Approximate values from a learned model for known or invented materials

At the ML-r2SCAN level, the (111) Al6CrLa surface (space group P4/mmm) shows a specific surface energy of 1.22 J m-2.
According to ML-r2SCAN+rVV10, 2L-BiSeI (remark: this method failed a lab check) has a separation energy per unit area of 0.235 J m-2.
At the ML-HSE06 level, O4TcTi (space group C2/m) shows a predicted Eg of 2.07 eV.
According to ML-r2SCAN, the interface between RuHf and alumina (remark: a learned potential made the glass) has an unrelaxed W_sep of 3.01 J m-2.
At the ML-r2SCAN+rVV10 level, Cu2GeMgSnTe4 (space group R3m) (remark: without LO-TO splitting) shows a highest-frequency Γ mode without LO–TO splitting of 247 cm^-1.
According to ML-r2SCAN+rVV10 with HSE06 band edges, 1L hafnium diselenide in contact with cobalt(0001) (remark: this method failed a lab check) has a Schottky barrier to the conduction band of 0.20 eV.
At the ML-r2SCAN+rVV10 level, the Si-terminated X1 oxyorthosilicate-structured lanthanum oxyorthosilicate (010)–nickel monoaluminide (110) interface (remark: this method failed a lab check) shows an interface separation energy of 0.92 J m-2.
According to ML-r2SCANh, CdGeO3Zn (space group P2_1/c) has a heat of formation of -1.42 eV atom⁻¹.
According to ML-G0W0 with spin-orbit coupling, Ba2GeTe4 (space group P21/m) has a predicted Eg of 1.40 eV.
At the ML-r2SCAN level, Y12IrRh3N2 (space group P63) shows a K0 of 76 GPa.
At the ML-r2SCAN+D4 level, Ce4YPt2Se (space group R-3m) shows a K0 of 58 GPa.
At the ML-HSE06 level, Pb7Sb2F20 (space group C2/m) shows a predicted Eg of 5.51 eV.
At the ML-r2SCAN level, GaGe4La4Ni2 (space group C2/m) shows a plasma frequency of 2.13 eV.
According to ML-r2SCAN, I3La5Mo2O10 (space group C2/m) has a predicted Eg of 0.83 eV.
According to ML-r2SCAN+rVV10, 2L-SrN2O4 (remark: this method failed a lab check) has a separation energy per unit area of 0.313 J m-2.
According to ML-r2SCAN, the (21-31) AlDy3O6 surface (space group R-3) (remark: 4f levels left out) has an ionization potential of 5.22 eV.
At the ML-r2SCAN level, the (011) Al4La3 surface (space group Cmcm) shows a specific surface energy of 0.99 J m-2.
At the ML-r2SCAN+rVV10 with HSE06 band edges level, the matlockite-type lead fluorobromide (001)/rhombohedral TlErS2(0001) heterojunction (remark: 4f levels left out) shows a valence-band edge of the film above that of the substrate of -3.39 eV.
According to ML-r2SCAN+rVV10, Ag3NbSSe3 (space group R3m) (temp. 300 K) has a κL (isotopically pure) of 1.74 W/mK.
According to ML-r2SCAN, Cu2Fe3Ge3Sc (space group P2_1/m) has a K0 of 123 GPa.
At the ML-r2SCAN+rVV10 level, Ba(110) on LaAlO3(10−14) (rhombohedral perovskite structure) (remark: this method failed a lab check) shows an interface separation energy of 1.02 J m-2.
At the ML-HSE06 level, a native vanadium interstitial in AlMg2N4V (space group I-4) (remark: further charges may be stable) shows an E(1+/0) - E_VBM of 2.90 eV.
At the ML-r2SCAN level, a neutral vacant gold site in AuGaLa (space group Pnma) (Au-rich) shows a defect formation energy of 2.09 eV.
According to an ML model of the study of a defect (r2SCAN, against HSE06's band edges), indium-site nickel in In6MoO12 (space group R-3) (remark: further charges may be stable) has a defect formation energy at mid-gap under the most favorable growth conditions of 1.05 eV.